Surrogate-model predictions

| formula | symmetry | system | theory | remark | result |
|---|---|---|---|---|---|
| theta-Al<sub>2</sub>O<sub>3</sub> | - | Ag-Mg pair (Ag<sub>Al</sub>–Mg<sub>Al</sub>) | estimated hybrid DFT (HSE06) | shallow levels aren't counted | transition level below conduction band (+1/0) 6.21 eV |
| wurtzite ZnO | P63mc | Cu on Zn's site next to Re on Zn's site | ML-estimated hybrid DFT (HSE06) | shallow levels aren't counted | transition level below conduction band (+2/+1) 0.72 eV |
| 4H-CSi | - | Se-vacancy pair (Se<sub>Si</sub>–V<sub>C</sub>) | ML-hybrid DFT (HSE06) | shallow levels aren't counted | transition level below conduction band (+2/+1) 1.94 eV |
| GaInO<sub>4</sub>Zn | P2/m, No. 10 | Nb-Mn pair (Nb<sub>In</sub>–Mn<sub>i</sub>), modeled as an ordered alloy | surrogate hybrid DFT (HSE06) | shallow levels aren't counted | transition level below conduction band (+6/+5) 2.9 eV |
| c-In<sub>2</sub>O<sub>3</sub> | - | P-N pair (P<sub>O</sub>–N<sub>i</sub>) | surrogate hybrid DFT (HSE06) | shallow levels aren't counted | transition level below conduction band (+1/0) 0.43 eV |
| tetragonal SrTiO3 | I4/mcm | F on O's site next to Mn on Sr's site | estimated hybrid DFT (HSE06) | shallow levels aren't counted | transition level below conduction band (+3/+2) 2.72 eV |
| CdTe | - | In-Cu pair (In<sub>Cd</sub>–Cu<sub>i</sub>) | ML-predicted hybrid DFT (HSE06) | shallow levels aren't counted | transition level below conduction band (+2/0) 0.04 eV |
| GaSb | - | Ga-Mg pair (Ga<sub>Sb</sub>–Mg<sub>Ga</sub>) | ML-estimated hybrid DFT (HSE06) | shallow levels aren't counted | transition level below conduction band (0/-1) 0.73 eV |
| Si | - | As-Na pair (As<sub>Si</sub>–Na<sub>i</sub>) | surrogate hybrid DFT (HSE06) | shallow levels aren't counted | transition level below conduction band (+2/0) 0.27 eV |
| β-N<sub>4</sub>Si<sub>3</sub> | - | In-S pair (In<sub>Si</sub>–S<sub>N</sub>) | ML-estimated hybrid DFT (HSE06) | shallow levels aren't counted | transition level below conduction band (0/-2) 0.8 eV |
| HfO<sub>4</sub>Zr | Pc, No. 7 | La-Li pair (La<sub>Hf</sub>–Li<sub>Zr</sub>), modeled as an ordered alloy | surrogate hybrid DFT (HSE06) | shallow levels aren't counted | transition level below conduction band (-2/-4) 3.53 eV |
| tungstenite (S<sub>2</sub>W) | P6<sub>3</sub>/mmc, No. 194 | Mg-Ta pair (Mg<sub>W</sub>–Ta<sub>W</sub>) | ML-predicted hybrid DFT (HSE06) | shallow levels aren't counted | transition level below conduction band (-2/-3) 0.17 eV |